Estimates, from a fitted model

For each compound: ML-estimated Debye θ [K]; ML-estimated nanoindentation hardness [GPa]; ML-estimated rigidity [GPa]; ML-estimated thermal conductivity [W/(m K)]
Zn$_{3}$Cd$_{3}$GaAgS$_{8}$ | 259 2.37 23 1.6
Ir$_{0.01}$Ti$_{4.886}$Si$_{2.848}$Al$_{0.256}$ | 566 13.0 90 10
NiCo2As2 | 341 5.4 61 14
Sr$_{2}$CdZn$_{2}$P$_{2}$O$_{2}$ | 305 5.1 45 2.0
Ni$_{0.2}$Cu$_{0.8}$ | 361 3.02 55 180
Zn$_{3}$Si$_{2}$Te$_{6}$ | 185 1.97 16 2.1
Ta$_{4}$Pd$_{3}$Zr$_{16}$ | 235 4.92 35 6.2
Mn2.97Fe0.291Rh0.009Ge | 390 5.5 61 6.2